Machine-learning estimates, not calculations

According to surrogate r2SCAN+rVV10, Bi2Te3(0001) [R-3m]/GdTaO4(001) [P2/c] has a work of separation W_sep of 0.3 J m⁻².